Approximate values from a learned model for real and hypothetical materials.

When the (102) facet of Ba-Mg-Ir compound Ba2MgIr3 in #123 is calculated with ML-r²SCAN, the E_vac − EF is 2.65 eV.